Estimates, from a fitted model

Columns: ML-estimated highest optical phonon frequency [wavenumbers]; ML-estimated melting point [K]
K2SbH1.96Cl0.04O5 | 2159 969
Mn3Zn12P10 | 370 1440
InCu0.99Ag0.01S2 | 332 1319
Er4Zn3O10 | 658 2038
KAgN2 | 1487 677
Ba1.88Sr0.12NiWS6 | 456 1489
Pb0.1Sn0.9Te | 49.9 1031
Nd3NiAlSe7 | 338 1531